Calculated results with some random noise added

alpha-quartz SiO2 [No. 154], complex formed by substitutional carbon on the oxygen site and substitutional nitrogen on the oxygen site / approximate HSE06 / binding energy (positive if they attract) (C_O(+1) + N_O(0) → C_O–N_O(+1)): 4.3 eV
diamond cubic Si [Fd-3m], Bi on Si's site next to interstitial O / approximate HSE06 / binding energy (positive if they attract) (Fermi level at the conduction band's bottom): 0.24 eV
HfSiO4 [I41/amd], P on Si's site next to interstitial H / approximate HSE06 (remark: the host may rearrange around P_Si–H_i(-6); some electrons of P_Si–H_i(-6) may be the host's own; P_Si–H_i(-6) may not be converged; some electrons of P_Si(-5) may be the host's own; P_Si(-5) may not be converged) / binding energy (positive if they attract) (Fermi level at the conduction band's bottom): 0.02 eV
cubic Y2O3 [Ia-3], Al on Y's site next to F on O's site / approximate HSE06 / binding energy (positive if they attract) (Al_Y(0) + F_O(0) → Al_Y–F_O(0)): 0.83 eV
ferroelectric orthorhombic HfO2, complex formed by substitutional fluorine on the oxygen site and the hafnium vacancy / approximate HSE06 (remark: F_O–v_Hf can rearrange into a lower defect; v_Hf(-4) may not be converged; v_Hf can rearrange into a lower defect) / binding energy (positive if they attract) (F_O(+1) + v_Hf(-4) → F_O–v_Hf(-3)): 1.77 eV
tetragonal SnO, complex formed by substitutional fluorine on the oxygen site and the oxygen vacancy / approximate HSE06 / binding energy (positive if they attract) (Fermi level at the valence band's top): -0.43 eV
diamond-cubic Ge [Fd-3m], Sn on Ge's site next to interstitial O / approximate HSE06 / binding energy (positive if they attract) (between neutral defects): 0.61 eV
zinc-blende GaAs, complex formed by a gallium antisite on the arsenic site and substitutional selenium on the arsenic site / approximate HSE06 / binding energy (positive if they attract) (Ga_As(-1) + Se_As(+1) → Ga_As–Se_As(0)): 0.43 eV
indium gallium zinc oxide (InGaZnO4) [No. 10], complex formed by substitutional lithium on the zinc site and the indium vacancy, ordered alloy / approximate HSE06 (remark: Li_Zn–v_In(0) can rearrange into a lower defect; the host may rearrange around Li_Zn–v_In(0); Li_Zn–v_In can rearrange into a lower defect; the host may rearrange around v_In(0)) / binding energy (positive if they attract) (Li_Zn(0) + v_In(0) → Li_Zn–v_In(0)): 0.75 eV
HfZrO4 [Pc], La on Hf's site next to Sc on Hf's site, an ordered alloy / approximate HSE06 / binding energy (positive if they attract) (La_Hf(-1) + Sc_Hf(-1) → La_Hf–Sc_Hf(-2)): -0.23 eV
zincite (ZnO), complex formed by substitutional copper on the zinc site and substitutional nitrogen on the oxygen site / approximate HSE06 / binding energy (positive if they attract) (Cu_Zn(0) + N_O(+2) → Cu_Zn–N_O(+2)): 1.18 eV
fluorite CaF2, complex formed by substitutional sodium on the calcium site and the fluorine vacancy / approximate HSE06 / binding energy (positive if they attract) (Na_Ca(-1) + v_F(+1) → Na_Ca–v_F(0)): 0.67 eV
cubic Sc2O3, complex formed by substitutional zirconium on the scandium site and substitutional zirconium on the scandium site / approximate HSE06 / binding energy (positive if they attract) (Zr_Sc(-1) + Zr_Sc(+1) → Zr_Sc–Zr_Sc(0)): 0.52 eV
rutile GeO2 [P42/mnm], As on Ge's site next to a vacancy of Ge / approximate HSE06 (remark: As_Ge–v_Ge can rearrange into a lower defect; v_Ge can rearrange into a lower defect) / binding energy (positive if they attract) (As_Ge(+1) + v_Ge(-3) → As_Ge–v_Ge(-2)): 1.89 eV
α-Al2O3 [R-3c], Mg on Al's site next to Y on Al's site / approximate HSE06 / binding energy (positive if they attract) (Fermi level at mid-gap): -0.12 eV
2H-WS2 [No. 194], complex formed by substitutional carbon on the sulfur site and the tungsten vacancy / approximate HSE06 / binding energy (positive if they attract) (C_S(-1) + v_W(-1) → C_S–v_W(-2)): 0.79 eV
4H-SiC, complex formed by a native carbon interstitial and an interstitial fluorine atom / approximate HSE06 / binding energy (positive if they attract) (C_i(0) + F_i(-1) → C_i–F_i(-1)): 0.61 eV
monoclinic Ga2O3, complex formed by substitutional aluminum on the gallium site and substitutional lithium on the gallium site / approximate HSE06 / binding energy (positive if they attract) (Al_Ga(0) + Li_Ga(+1) → Al_Ga–Li_Ga(+1)): -0.14 eV
bixbyite In2O3 [No. 206], complex formed by substitutional hafnium on the indium site and the indium vacancy / approximate HSE06 (remark: the host may rearrange around Hf_In–v_In(+1)) / binding energy (positive if they attract) (Hf_In(+1) + v_In(0) → Hf_In–v_In(+1)): 0.78 eV
monoclinic ZrO2 [P21/c], Si on Zr's site next to interstitial F / approximate HSE06 (remark: some electrons of Si_Zr–F_i(-3) may be the host's own; Si_Zr–F_i can rearrange into a lower defect; some electrons of Si_Zr(-2) may be the host's own; F_i can rearrange into a lower defect) / binding energy (positive if they attract) (Si_Zr(-2) + F_i(-1) → Si_Zr–F_i(-3)): -0.22 eV
wurtzite GaN [No. 186], complex formed by substitutional scandium on the gallium site and an interstitial fluorine atom / approximate HSE06 (remark: Sc_Ga–F_i(+1) can rearrange into a lower defect; Sc_Ga–F_i can rearrange into a lower defect; the host may rearrange around Sc_Ga–F_i(+1); F_i can rearrange into a lower defect) / binding energy (positive if they attract) (Sc_Ga(0) + F_i(+1) → Sc_Ga–F_i(+1)): 0.81 eV
wurtzite AlN, complex formed by substitutional carbon on the nitrogen site and substitutional oxygen on the nitrogen site / approximate HSE06 / binding energy (positive if they attract) (C_N(-1) + O_N(-1) → C_N–O_N(-2)): 0.02 eV
c-BAs, complex formed by substitutional carbon on the arsenic site and the boron vacancy / approximate HSE06 / binding energy (positive if they attract) (between neutral defects): 0.49 eV
2H-MoS2 [No. 194], complex formed by substitutional fluorine on the sulfur site and substitutional selenium on the sulfur site / approximate HSE06 / binding energy (positive if they attract) (F_S(+1) + Se_S(0) → F_S–Se_S(+1)): 0.03 eV
hexagonal BN, complex formed by the nitrogen vacancy and an interstitial hydrogen atom / approximate HSE06 / binding energy (positive if they attract) (between neutral defects): 4.67 eV
rhombohedral LaAlO3, complex formed by substitutional magnesium on the aluminum site and substitutional magnesium on the aluminum site / approximate HSE06 (remark: the host may rearrange around Mg_Al–Mg_Al(0)) / binding energy (positive if they attract) (between neutral defects): 0.3 eV
rutile TiO2, complex formed by the titanium vacancy and an interstitial hydrogen atom / approximate HSE06 (remark: sensitive to the host's soft mode; the host may rearrange around v_Ti–H_i(+1); the host may rearrange around v_Ti(0)) / binding energy (positive if they attract) (v_Ti(0) + H_i(+1) → v_Ti–H_i(+1)): 0.36 eV
zinc-blende GaP, complex formed by substitutional cadmium on the gallium site and an interstitial hydrogen atom / approximate HSE06 / binding energy (positive if they attract) (Fermi level at the valence band's top): 0.54 eV